Read every value below as a machine-learned estimate of what the stated method would give, not as a calculation or measurement. Some random noise has been added.

The short answer is that the estimated r2SCAN segregation energy (final minus initial energy as the dopant leaves the semiconductor interior for the best interface site) for YGe on silicon (110) with the Bi-on-Si substitution at the interface (remark: an idealized interface) is -1.4 eV.
[estimated r2SCAN] The segregation energy (minimum dopant energy over interface sites minus its energy within the semiconductor) for substitutional Sn on the Ge site placed at the dinickel germanide-on-germanium (001) interface (remark: an idealized interface) is 0.1 eV.
In this work, the bulk-to-interface transfer energy (dopant energy at the best interface site minus that in the semiconductor) for P on a host lattice site at the silicon (111) face beneath a layer of tungsten (bcc) (remark: an idealized interface) at the estimated r2SCAN level is about -0.87 eV.
According to estimated r2SCAN, the segregation energy per atom (most stable interface position minus a position inside the semiconductor) for the B-on-Si substitution in the interfacial region of Hf₃Si₂ (U3Si2 type)/silicon (111) (remark: an idealized interface) equals -1.15 eV.
Estimated solute segregation energy (energy with the dopant at its preferred interface site less that with it in the semiconductor) for Se on a host lattice site at the buried interface of PtZn-covered SiGe (110) (remark: an idealized interface) (estimated r2SCAN): about -1.9 eV.
For a system consisting of the Cr_i defect at an interface site in the Nb₃Au₂/SiGe (110) stack (remark: an idealized interface), the estimated r2SCAN segregation energy (minimum dopant energy over interface sites minus its energy within the semiconductor) is -3.3 eV.
For a single N atom replacing Si placed at the a-In₀.₉P₀.₁O₁.₆-on-silicon (001) interface (remark: an idealized interface; a learned potential made the glass), estimated r2SCAN gives the segregation energy (final minus initial energy as the dopant leaves the semiconductor interior for the best interface site) as about -2.1 eV.
This section concerns interstitial N located at the silicon (110)/platinum digermanide boundary (remark: an idealized interface), whose interfacial segregation energy in estimated r2SCAN is -2.5 eV.
The estimated r2SCAN data give the segregation energy (negative when the best interface site is more stable than a site inside the semiconductor) for Zn on the Si sublattice at the junction of titanium aluminide and SiGe (001) (remark: an idealized interface) as about -1.4 eV.
Estimated r2SCAN | an interstitial Cl atom in the interfacial region of zirconium disilicide/germanium (001) (remark: an idealized interface) | minimum segregation energy (interface minus semiconductor interior, at the most favourable site) | -2.9 eV
System: one S atom in an interstitial position at the interface between Nb₃Pt and silicon (001) (remark: an idealized interface); functional: estimated r2SCAN; segregation energy (negative when the best interface site is more stable than a site inside the semiconductor): about -2.3 eV.
As for the Pd interstitial at the interface of silicon (111) with an overlayer of zinc (remark: an idealized interface), the energy of segregation (dopant at the optimal interface site minus dopant in the semiconductor) with estimated r2SCAN comes out at -2.2 eV.
Estimated r2SCAN puts the best-site segregation energy for the Ta₅Sb₄ (relaxed from COD 2008329)/germanium (111) heterointerface hosting Co at an interstitial site (remark: an idealized interface) at about -2.15 eV.
Estimated r2SCAN predicts the segregation energy for the B-on-Si substitution sitting between the Hf₅Ge₃ film and the silicon (110) surface (remark: an idealized interface) to be -1.7 eV.
For Zn on the Si sublattice sitting between the nickel disilicide film and the SiGe (001) surface (remark: an idealized interface), estimated r2SCAN gives the interfacial dopant segregation energy as about -0.70 eV.
System: the Sb-on-Si substitution at the interface that silicon (111) forms with V₃B₂ (remark: an idealized interface); functional: estimated r2SCAN; segregation energy per dopant atom: about -0.67 eV.
